Surrogate-model predictions for possibly hypothetical materials (not calculations):

Within ML-r²SCAN+rVV10 shifted to the HSE06 gap, PdSe2Br6 [P-1] is found to have an onset of direct absorption at 10 per μm of 2.6 eV.

Rb4ScCr12Co7S32 [#4] was studied in ML-r²SCAN shifted to the HSE06 gap, where its onset of direct absorption at 10 per μm equals 2.0 eV.